Calculated results with some random noise added

The Hf_Si-F_i pair in α-quartz SiO2 was studied in approximate HSE06 (remark: Hf_Si–F_i(+1) can rearrange into a lower defect; the host may rearrange around Hf_Si–F_i(0); Hf_Si–F_i can rearrange into a lower defect; the host may rearrange around Hf_Si–F_i(+1)), where its thermodynamic +1/0 level above the valence band equals 0.98 eV.

Br interstitial in the +1 charge state in CdTe (F-43m) (zinc-blende) was studied in approximate r2SCAN, where its long-range migration barrier (in all three dimensions) equals 0.83 eV.

Within approximate HSE06, the nearest-neighbour configuration of one Li atom in place of a host Al atom and substitutional O on the N site in wurtzite AlN is found to have a binding energy for E_F pinned at the valence band's top of 0.42 eV.

Within approximate r2SCAN, Bi(Ge) diffusing via V(Ge) in charge state -2 in Ge (Fd-3m) (diamond-cubic, unpaired electrons: 1) (remark: At the lowest form or the saddle a carrier is only weakly bound, and spreads over much of the supercell; The program warned of excitonic_instability at the lowest form or on the highest hop, so an electronic state may not be the lowest) is found to have a diffusion barrier (in all three dimensions) of 1.52 eV.

Within approximate HSE06, Y on Hf's site next to a vacancy of O in HfZrO4 (Pc) (an ordered alloy) is found to have a position of the -1/-3 level above the VBM of 5.5 eV.

Within approximate HSE06, Ga on As's site next to S on As's site in zinc-blende GaAs is found to have a ε(0/-1) − E_V of 0.12 eV.

In on Hf's site next to interstitial F in monoclinic HfO2 was studied in approximate HSE06 (remark: In_Hf–F_i(0) can rearrange into a lower defect; the host may rearrange around In_Hf–F_i(0); In_Hf–F_i can rearrange into a lower defect), where its 0/-2 transition level relative to the CBM (downward) equals 3.98 eV.

Within approximate HSE06, substitutional S on the C site immediately neighbouring Be at a site normally held by Si in 4H-SiC is found to have a binding energy in the neutral charge state of 7.12 eV.

Within approximate HSE06, the first-neighbour pair formed by a single C vacancy and Be occupying one C site in C (Fd-3m) is found to have a binding energy of the complex formed via Be_C(0) + v_C(+1) → Be_C–v_C(+1) of 4.41 eV.

The nearest-neighbour pair of the C_Al substitutional defect and a single Mg atom replacing Al in corundum (Al2O3) was studied in approximate HSE06 (remark: C_Al–Mg_Al(-6) can rearrange into a lower defect; C_Al–Mg_Al(-6) has rearranged away from the named sites; the host may rearrange around C_Al–Mg_Al(-6); some electrons of C_Al–Mg_Al(-6) may be the host's own; C_Al–Mg_Al(-6) may not be converged; the host may rearrange around C_Al(-3)), where its binding energy associated with C_Al(-3) + Mg_Al(-1) + 2 e⁻ → C_Al–Mg_Al(-6) equals -0.41 eV.

Within approximate HSE06, a missing O atom in bixbyite Sc2O3 is found to have an energy of the +1/0 transition below the conduction band bottom of 0.53 eV.

Within approximate HSE06, N at an O site in rutile GeO2 (P42/mnm) (remark: the host may rearrange around N_O(+4)) is found to have a thermodynamic +4/0 level above the valence band of 0.55 eV.

Na on Ca's site next to Y on Ca's site in fluorite CaF2 was studied in approximate HSE06, where its location of ε(+1/0) above the valence band edge equals 0.94 eV.

Within approximate HSE06, nitrogen substituting for oxygen next to nitrogen in place of one oxygen atom in hexagonal La2O3 (P-3m1) (remark: a level of N_O–N_O may be missing) is found to have a binding energy (positive if they attract) (between neutral defects) of 0.67 eV.

A V_Hf vacancy paired with a missing O atom in zircon-type HfSiO4 was studied in approximate HSE06 (remark: the host may rearrange around v_Hf–v_O(+3); v_Hf–v_O(+3) may not be converged; the host may rearrange around v_Hf–v_O(+2)), where its energy of the +3/+2 transition above the valence band top equals 0.69 eV.

The La-on-Zr substitution paired with the O vacancy at nearest-neighbour distance in monoclinic ZrO2 was studied in approximate HSE06, where its E_C − ε(+1/0) equals 0.88 eV.

The Al_Y-Ge_Y pair in bixbyite Y2O3 was studied in approximate HSE06 (remark: the host may rearrange around Al_Y–Ge_Y(+3)), where its thermodynamic +3/+2 level above the valence band equals 0.72 eV.

The N-on-O substitution immediately neighbouring a single Al atom replacing Si in orthorhombic Si2N2O was studied in approximate HSE06, where its reaction energy gain for Al_Si(0) + N_O(0) → Al_Si–N_O(0) equals 0.66 eV.

Cr_i in the +3 charge state in ZrSiO4 (zircon-type, unpaired electrons: 3) was studied in approximate HSE06, where its migration barrier (along [0 0 1]) equals 1.27 eV.

The Be_Ga-F_i complex in wurtzite GaN (P63mc) was studied in approximate HSE06 (remark: Be_Ga–F_i can rearrange into a lower defect; F_i can rearrange into a lower defect), where its E_B (neutral) equals 2 eV.

Vanadium interstitial migration in bulk 2H-tungsten(IV) selenide (P63/mmc) (q = +2, unpaired electrons: 3) was studied in approximate r2SCAN meta-GGA (remark: r2SCAN's barrier changed by -0.15 eV from the smaller supercell to the larger, so it may not be converged in the cell's size; In r2SCAN, at the lowest form or the saddle, the supercell's whole layers have slid past each other by 0.3 Å, which one atom in a real crystal can't cause, so the real barrier may differ), where its 2D migration barrier in the (0 0 1) plane equals 1.39 eV.

The nearest-neighbour pair of H at an interstitial site and the H_i defect in bixbyite In2O3 was studied in approximate HSE06, where its fixed-charge binding energy for H_i(+1) + H_i(+1) → H_i–H_i(+2) equals -0.36 eV.

The +2 state of Cu on interstitial sites in YF3 (orthorhombic, unpaired electrons: 1) was studied in approximate HSE06, where its kinetic barrier to long-range diffusion (along [0 1 0]) equals 1.92 eV.

A complex of a Ga_Sn substitution and substitutional nitrogen on the oxygen sublattice in rutile SnO2 (P42/mnm) was studied in approximate HSE06, where its binding energy with pair and constituents neutral equals 0.59 eV.

A nearest-neighbor pair of substitutional Nb on the Ti sublattice and Al in place of one Ti atom in rutile TiO2 (P42/mnm) was studied in approximate HSE06 (remark: sensitive to the host's soft mode), where its binding energy, neutral complex from neutral partners equals 2.99 eV.